A machine-learned model estimated all of the following values to approximate the stated functional; they are not calculations or measurements. Some random noise has been added.

Based on estimated HSE06, the pairing energy (isolated neutral defects minus neutral pair, positive if bound) for Si containing O at a site normally held by Si and Zr at an interstitial site as nearest neighbours is estimated at 2.8 eV.
Next is a film of Au(001) on rutile-type ZnF2(110) with S at 1.08 monolayer coverage at the interface (remark: not checked against measurements), where estimated r2SCAN puts the interfacial work of separation (both surfaces relaxed, impurity retained by the one that binds it more strongly) at about 0.0 J/m².
For a system consisting of a single B interstitial at the plane of contact between amorphous HfO2 and Si(001) (remark: an idealized interface; a learned potential made the glass), the estimated r2SCAN interfacial dopant segregation energy is about -2.1 eV.
The relaxed work of separation (impurity left on the energetically preferred surface) that estimated r2SCAN assigns to the interface between Ni(111) and Hf-ended SrHfO3(010) (orthorhombic perovskite structure) containing 1.0e15 atoms/cm² of O (remark: not checked against measurements) is 0.8 J/m2.
